Learned estimates of DFT results for materials that may not exist (not first-principles results):

Compound  Symmetry  Theory  Remark  Result
amorphous Ca15Si37Te48 (at.%)  -  ML-r2SCAN meta-GGA  a learned potential made the glass  static k value 13
RuO2 deposited on β-Ga2O3(001)  -  ML-r2SCAN with HSE06 band edges  this method failed a lab check  electron Schottky barrier 1.6 eV
crystalline Ta3AlN4/a-ZrO2 interface  -  ML-r2SCAN meta-GGA  a learned potential made the glass  W_sep (unrelaxed) 2.3 J m⁻²
W2Ir3B5(10-10) surface  P-6m2  ML-r2SCAN meta-GGA  -  vacuum work function 5.1 eV